{"compound": "CoSc3O6", "space_group": "R-3", "method": "ML-DD-RSH-CAM with spin-orbit coupling", "estimated VBM–CBM gap [eV]": 5.59}